formula, space group, functional, heat of formation [eV/atom]
RbAcSi₂Te₄, R-3m, ML-r2SCAN+rVV10, -0.69
Rb2CaH4, P-3m1, ML-r2SCAN, -0.40